Machine-learning estimates, not calculations

crystal & system & theory & pairing energy (Ag$_{Hf}^{-3}$ + W$_{Hf}^{-5}$ ⇌ (Ag$_{Hf}$–W$_{Hf}$)$^{-8}$, > 0 is attractive) [eV] \\
\hline
ferroelectric orthorhombic HfO$_{2}$ & hafnium-site tungsten neighboring hafnium-site silver & ML-predicted HSE06 & -1.43 \\